Estimated by a model fitted to DFT

At the surrogate r2SCAN+rVV10 level, Ti$_3$B$_4$(001) on a V$_3$S(101) substrate shows a separation work of 4.07 J m-2.
According to surrogate r2SCAN+rVV10, BaAl$_2$Te$_4$(100) on a FeSi(100) substrate has a separation work of 0.75 J m-2.
According to surrogate r2SCAN+rVV10, TaB$_2$(10-11) on a MoP$_2$(021) substrate has a separation work of 2.11 J m-2.
According to surrogate r2SCAN+rVV10, Pb(001) on SrF2(110) (fluorite structure) (remark: this method failed a lab check: a work of adhesion's change between two substrates) has an ideal work of separation (W$_{sep}$) of 0.28 J m-2.
According to surrogate r2SCAN+rVV10, R3m GeTe(11-20) on R-3m RbDyO2(10-14) has a separation work of 0.49 J m-2.
According to surrogate r2SCAN+rVV10, IrO$_2$(110) on a TmIn$_3$(110) substrate has a separation work of 3.59 J m-2.
At the surrogate r2SCAN+rVV10 level, Fm-3m Pt(100) on C2/m Nb6C5(11-1) shows a separation work of 4.71 J m-2.
At the surrogate r2SCAN+rVV10 level, Ni$_3$Si(110) on a SrGa$_4$(101) substrate shows a separation work of 3.5 J m-2.
According to surrogate r2SCAN+rVV10, AcH$_2$(111) on an AuSn(0001) substrate has a separation work of 2.66 J m-2.
According to surrogate r2SCAN+rVV10, LaNi$_2$(100) on a ZrSi$_2$(021) substrate has a separation work of 3.09 J m-2.
At the surrogate r2SCAN+rVV10 level, V$_2$AlC(10-10) on a GeS(100) substrate (remark: this method failed a lab check: work of separation) shows a separation work of 0.96 J m-2.
According to surrogate r2SCAN+rVV10, Pb(110) on a Zr$_9$S$_2$(101) substrate has a separation work of 2.4 J m-2.
According to surrogate r2SCAN+rVV10, Zr$_2$Se(010) on a CsPbF$_3$(100) substrate (remark: this method failed a lab check: work of separation) has a separation work of 1.1 J m-2.
According to surrogate r2SCAN+rVV10, VP(10-10) on a NaBr(100) substrate (remark: this method failed a lab check: work of separation) has a separation work of 0.23 J m-2.
According to surrogate r2SCAN+rVV10, Co$_2$FeAl(100) on a Ge(100) substrate (remark: this method failed a lab check: work of separation) has a separation work of 3.89 J m-2.
At the surrogate r2SCAN+rVV10 level, MoP(10-10) on a TiC(100) substrate shows a separation work of 1.78 J m-2.